Estimated by a model fitted to DFT

Within surrogate r2SCAN+rVV10, Cu$_3$Al(100) on a palladium monosilicide (101) substrate is found to have a work of separation of 2.64 J/m². Within surrogate r2SCAN+rVV10, indium(101) on a gallium phosphide (111)A substrate (remark: this method failed a lab check: work of separation) is found to have a work of separation of 1.27 J/m². P-3m1 Sb2Te(0001) on R-3c Ti2O3(0001) was studied in surrogate r2SCAN+rVV10, where its work of separation equals 1.23 J/m². niobium carbide (100) on a nickel monoaluminide (110) substrate was studied in surrogate r2SCAN+rVV10, where its work of separation equals 2.03 J/m². V$_3$Sb(110) on a titanium disilicide (021) (Cmcm) substrate was studied in surrogate r2SCAN+rVV10, where its work of separation equals 4.82 J/m². Within surrogate r2SCAN+rVV10, strontium(001) deposited on B-ended aluminum diboride (0001) (aluminium diboride structure) (remark: this method has passed no lab check, and failed one on pairs that react) is found to have a work of separation of 2.42 J/m². Within surrogate r2SCAN+rVV10, palladium(111) deposited on diniobium carbide (01$\bar{1}$2) (anti-CdI2 structure) (remark: this method has passed no lab check, and failed one on pairs that react) is found to have a work of separation of 4.09 J/m². aluminum nitride (0001)B on a potassium bismuthide (0001) substrate was studied in surrogate r2SCAN+rVV10, where its work of separation equals 1.92 J/m². Within surrogate r2SCAN+rVV10, ZrRu(100) on an yttrium dititanate (100) substrate (remark: this method failed a lab check: work of separation) is found to have a work of separation of 2.22 J/m². NdHg(110) on a ditantalum nitride (10$\bar{1}$0) substrate was studied in surrogate r2SCAN+rVV10, where its work of separation equals 2.76 J/m². SRO(010) on a zirconium triselenide (101) substrate was studied in surrogate r2SCAN+rVV10 (remark: this method failed a lab check: work of separation), where its work of separation equals 0.98 J/m². Pm-3m YAg(100) on Cmcm ZrSi2(001) was studied in surrogate r2SCAN+rVV10, where its work of separation equals 2.78 J/m². Pd$_{16}$S$_7$(110) on a cobalt triantimonide (110) substrate was studied in surrogate r2SCAN+rVV10 (remark: this method failed a lab check: work of separation), where its work of separation equals 2.55 J/m². Within surrogate r2SCAN+rVV10, Pm-3n Mo3Ge(100) on R-3 Mo3Te4(10-11) is found to have a work of separation of 2.25 J/m². Within surrogate r2SCAN+rVV10, Pd$_2$B(101) on a distrontium germanide (001) substrate (remark: this method failed a lab check: work of separation) is found to have a work of separation of 2.03 J/m². ZrMo$_2$(110) on a La$_3$TaO$_7$(001) substrate was studied in surrogate r2SCAN+rVV10 (remark: this method failed a lab check: work of separation), where its work of separation equals 2.35 J/m². BaNbO$_3$(100) on a silver subfluoride (10$\bar{1}$0) substrate was studied in surrogate r2SCAN+rVV10, where its work of separation equals 2.13 J/m². Pnma MoGe2(001) on C2/m Nb2Se(100) was studied in surrogate r2SCAN+rVV10, where its work of separation equals 2.52 J/m². P63mc GaN(10-10) on Pmn21 Cu3PSe4(110) was studied in surrogate r2SCAN+rVV10, where its work of separation equals 0.86 J/m². Within surrogate r2SCAN+rVV10, Pm-3m HoMg(100) on Pm-3m NbIr3(110) is found to have a work of separation of 4.81 J/m². Within surrogate r2SCAN+rVV10, chromium(110) deposited on iridium oxide (110) (rutile structure) (remark: this method has passed no lab check, and failed one on pairs that react) is found to have a work of separation of 4.3 J/m². Nb$_3$S$_4$(11$\bar{2}$0) on a Cr$_3$C(010) substrate was studied in surrogate r2SCAN+rVV10, where its work of separation equals 3.19 J/m². Within surrogate r2SCAN+rVV10, magnesium(0001) on an AuZn(110) substrate is found to have a work of separation of 2.02 J/m². I4/mmm In(001) on P63/mcm Y5Ge3(10-10) was studied in surrogate r2SCAN+rVV10, where its work of separation equals 2.04 J/m².